film of Mo2C on Si(111) by ML-r²SCAN → interface energy 1.2 J/m²
film of Ti5Si3 on ZnO(0001) by ML-r²SCAN → interface energy -2.0 J/m²